Machine-learning estimates, not calculations

W substituting for Ga adjacent to La substituting for Ga in β-Ga2O3 was studied in surrogate HSE06, where its binding energy (positive if they attract) (La_Ga(0) + W_Ga(0) → La_Ga–W_Ga(0)) equals 0.1 eV.